Machine-learning estimates, not calculations

ML-HSE06 run on theta-aluminium oxide, defect pair of a Cl interstitial defect and O-site Si finished: complex binding energy for Si_O (q = -1) + Cl_i (q = -1) -> (Si_O–Cl_i) (q = -2) (energy cost of separating the pair) = 0.44 eV